Learned estimates of DFT results (not simulated directly).

Within ML-r2SCAN+rVV10 and r2SCAN, Ba2SnS4 (P21/m) is found to have a hole Fröhlich coupling constant of 3.
Within ML-r2SCAN+rVV10 shifted to the HSE06 gap, Zn4In3Al3Sb2N12 (#1) is found to have an Abbe number of 14.
ZrIr6Zn (#12) was studied in ML-r2SCAN, where its C12 equals 213 GPa.
Nb4B2Bi (R-3m) was studied in ML-r2SCAN, where its K/G equals 2.1.
Within ML-r2SCAN+U shifted to the HSE06 gap, ZnCo2F6 (#162) is found to have a long-wavelength refractive-index anisotropy of 0.03.
the InxAl1−xN (x = 0.0625)/GaN heterojunction, coherently strained to (0001)-oriented Mg0.0625Zn0.9375O was studied in ML-HSE06+SOC, where its estimated energy gap of In0.0625Al0.9375N equals 4.4 eV.
Within ML-r2SCAN, La4AlCu (P4/mcc) is found to have a binding energy per atom relative to free atoms (SOC included) of 4.0 eV/atom.
Mn6Nb2Cr8Ir2Ru (P4mm) was studied in ML-r2SCAN, where its atomization energy per atom equals 4.3 eV/atom.
NiIr2Ge3 (#167) was studied in ML-r2SCAN, where its modulus of elasticity in tension equals 175 GPa.
Within ML-r2SCAN, BaCa7Ga8Te7S (#65) is found to have an interband contribution to ε2 at 0.5 eV of 4.2.
Within ML-r2SCAN, Zn4Ir5Al (#123) is found to have a reflectance at a wavelength of 550 nm of 43 %.
RbUO3Br (Cmcm) was studied in ML-r2SCAN shifted to the HSE06 gap+SOC, where its long-wavelength refractive-index anisotropy equals 0.10.